{"formula": "MnGaFe4Ge2", "sg": "Cm", "xc": "ML-r2SCAN", "ε2^inter(1.25 eV)": 26.1}
{"formula": "Zn3Ni3B2N6", "sg": "Pmm2", "xc": "ML-r2SCAN", "ε2^inter(1.25 eV)": 7.6}
{"formula": "Ti₂ScZr₃B₆", "sg": "Cm", "xc": "ML-r2SCAN", "ε2^inter(1.25 eV)": 18.9}
{"formula": "Pd₅Mn₂Cr", "sg": "I4/mmm", "xc": "ML-r2SCAN", "ε2^inter(1.25 eV)": 31.2}
{"formula": "Co₈La₂Ca", "sg": "C2/m", "xc": "ML-r2SCAN", "ε2^inter(1.25 eV)": 30.9}
{"formula": "Sn₂Pt₃Ti₂", "sg": "C2/m", "xc": "ML-r2SCAN", "ε2^inter(1.25 eV)": 29.3}
{"formula": "SrPdPt", "sg": "Imma", "xc": "ML-r2SCAN", "ε2^inter(1.25 eV)": 30.8}
{"formula": "BiSnPt₂Ca", "sg": "P2₁/m", "xc": "ML-r2SCAN", "ε2^inter(1.25 eV)": 28.9}
{"formula": "Zn₂Rh₃Nb", "sg": "P4/mmm", "xc": "ML-r2SCAN", "ε2^inter(1.25 eV)": 30.0}
{"formula": "Mg2CuAu8", "sg": "Immm", "xc": "ML-r2SCAN", "ε2^inter(1.25 eV)": 25.9}
{"formula": "CoAl₃", "sg": "Pmmm", "xc": "ML-r2SCAN+rVV10", "ε2^inter(1.25 eV)": 20.9}
{"formula": "Hg₄Sc₃As₄", "sg": "Immm", "xc": "ML-r2SCAN", "ε2^inter(1.25 eV)": 19.7}
{"formula": "Zn₁₂Th", "sg": "I4/mmm", "xc": "ML-r2SCAN", "ε2^inter(1.25 eV)": 38.6}
{"formula": "ZnPd₆Zr", "sg": "P4/mmm", "xc": "ML-r2SCAN", "ε2^inter(1.25 eV)": 17.3}
{"formula": "Au₅Y₆Ge", "sg": "Immm", "xc": "ML-r2SCAN", "ε2^inter(1.25 eV)": 17.7}
{"formula": "Pd₂Lu₃Ge₉", "sg": "Immm", "xc": "ML-r2SCAN", "ε2^inter(1.25 eV)": 37.8}
{"formula": "Sn₂InRh", "sg": "Cmcm", "xc": "ML-r2SCAN", "ε2^inter(1.25 eV)": 38.7}
{"formula": "Cu₂Sb₃PdRh₃", "sg": "P6₃/mcm", "xc": "ML-r2SCAN", "ε2^inter(1.25 eV)": 25.9}
{"formula": "AgNdGe", "sg": "P4/nmm", "xc": "ML-r2SCAN", "ε2^inter(1.25 eV)": 21.3}
{"formula": "PdSr₃", "sg": "Fm3̄m", "xc": "ML-r2SCAN", "ε2^inter(1.25 eV)": 22.8}
{"formula": "Y2CaPd3Ga4", "sg": "P-4m2", "xc": "ML-r2SCAN", "ε2^inter(1.25 eV)": 23.1}
{"formula": "Au₄Pd₁₅In₅Sc₁₂", "sg": "Pmm2", "xc": "ML-r2SCAN", "ε2^inter(1.25 eV)": 23.8}
{"formula": "Pd5SnGa2", "sg": "P4/mmm", "xc": "ML-r2SCAN", "ε2^inter(1.25 eV)": 14.3}
{"formula": "Cu₆CoSr₂GeAs₄", "sg": "P2₁/c", "xc": "ML-r2SCAN+rVV10", "ε2^inter(1.25 eV)": 19.4}